Surrogate-model predictions

diamond cubic Si (Fd-3m), interstitial Fe next to interstitial vanadium (V, which isn't a vacancy) by estimated hybrid DFT (HSE06) → E$_{bind}$ for Fermi energy at the conduction band edge (> 0 is attractive) 0.74 eV
wurtzite BeO (P6$_3$mc), Si$_{Be}$–Si$_{O}$ by ML-estimated hybrid DFT (HSE06) → E$_{bind}$ for Si$_{Be}^{2+}$ + Si$_{O}^{4+}$ ⇌ (Si$_{Be}$–Si$_{O}$)$^{6+}$ (> 0 is attractive) -2.74 eV
rutile SnO2 (P42/mnm), I on O's site next to N on O's site by ML-predicted hybrid DFT (HSE06) → E$_{bind}$ for I$_{O}^{2+}$ + N$_{O}^{4+}$ ⇌ (I$_{O}$–N$_{O}$)$^{6+}$ (> 0 is attractive) -0.94 eV
hexagonal GaN, Li$_{Ga}$–Zr$_{Ga}$ by estimated hybrid DFT (HSE06) → E$_{bind}$ for Li$_{Ga}^{0}$ + Zr$_{Ga}^{+}$ ⇌ (Li$_{Ga}$–Zr$_{Ga}$)$^{+}$ (> 0 is attractive) 0.28 eV
4H-SiC (P63mc), Cl on C's site next to N on Si's site by estimated hybrid DFT (HSE06) (remark: shallow levels aren't counted) → (0/-) charge transition level above the VBM 2.99 eV
zircon-type ZrSiO$_4$, Zn$_{Zr}$–F$_{i}$ by ML-predicted hybrid DFT (HSE06) → E$_{bind}$ for neutral defects (> 0 is attractive) 1.33 eV
monoclinic HfZrO$_4$ (Pc), C$_{O}$–Fe$_{i}$, an ordered alloy by estimated hybrid DFT (HSE06) → E$_{bind}$ for C$_{O}^{-}$ + Fe$_{i}^{+}$ ⇌ (C$_{O}$–Fe$_{i}$)$^{0}$ (> 0 is attractive) 1.73 eV
monoclinic ZrO2 (P21/c), vacancy of Zr next to interstitial Cu by ML-hybrid DFT (HSE06) → E$_{bind}$ for Va$_{Zr}^{3-}$ + Cu$_{i}^{2+}$ ⇌ (Va$_{Zr}$–Cu$_{i}$)$^{-}$ (> 0 is attractive) 3.99 eV